According to an ML model of the study of adsorption in HSE06 (starting from r²SCAN's structures), FeTa2N(221) surface (space group Cmmm, #65) has an Ead of N using HSE06 of -2.43 eV. According to ML-r2SCAN, Fe4CuSbAs4(113) surface (space group P-4m2, #115) has a surface formation energy of 0.74 J m⁻². According to ML-r²SCAN+rVV10, Ga5In10Sb8P7 (space group C2, #5) has a shear modulus of 31.4 GPa. At the ML-r²SCAN+U level, NaMnMoO4F (space group C2/c, #15) shows a predicted bandgap of 2.81 eV. At the ML-r²SCAN+rVV10 level, BL Ta2NiSe6 (remark: this method failed a lab check) shows a work of adhesion (Wad) of 0.336 J m⁻². According to ML-r2SCAN, crystalline Zr on top of ZrO2, with 4.5 O/nm² at the interface (remark: a learned potential made the glass) has a work of adhesion Wad for rigid separation of 3.85 J m⁻². At the ML-HSE06+SOC level, the junction between In0.3125Al0.125Ga0.5625P0.4375Sb0.5625 and Ga0.4375Al0.5625Sb, pseudomorphic on InP(001) (remark: this method failed a lab check) shows a valence band discontinuity ΔEv (positive if higher in In0.3125Al0.125Ga0.5625P0.4375Sb0.5625) of -0.29 eV. At the ML-r2SCAN level, melt-quenched amorphous P0.88Sr0.12O2.32 (remark: a learned potential made the glass) shows a low-frequency dielectric constant of 5.67.